Zn5TeO4 (I-4), (120) surface; ML-r²SCAN+rVV10; ionization potential (IP) 5.72 eV
Sb(0001)/corundum-structured Al2O3(11−20); ML-r²SCAN+rVV10 (remark: this method failed a lab check); interface separation energy 0.35 J/m^2
BaPtO2(OH)2 (#15), (010) facet; ML-r²SCAN+rVV10; ionization potential (IP) 4.10 eV
R-3c CaCO3(0001) on F-43m GaAs(110), fit 2; ML-r²SCAN+rVV10 with HSE06 band edges; valence band offset ΔE_v (positive if lower in GaAs) -2.91 eV